According to ML-r²SCAN, LaAg2Sn3 (space group P-6m2) has a net magnetic moment μ of 0.000 Bohr magnetons per atom.